Surrogate-model predictions for possibly hypothetical materials (not simulated directly).

With ML-r2SCAN meta-GGA, we obtain for a neutral molybdenum-site vacancy in Mn3MoN in Pm-3m (under molybdenum-rich conditions) a formation enthalpy of 1.06 eV.
Calculations on Bi2O3–B2O3–Ga2O3 glass (55 mol% Bi2O3, 23 mol% B2O3, 22 mol% Ga2O3) with ML-r2SCAN with HSE06's shift (remark: a learned potential made the glass; this method failed a lab check) yield a predicted optical gap E_opt from Tauc extrapolation of 3.54 eV.
With ML-r2SCAN meta-GGA, we obtain for a-HfO2 covered by BaMn (remark: a learned potential made the glass) an unrelaxed work of adhesion of 2.31 J/m².
With ML-r2SCAN meta-GGA, we obtain for Ca2Sc16Bi3Sb7As in P2/m a formation energy of -0.95 eV atom⁻¹.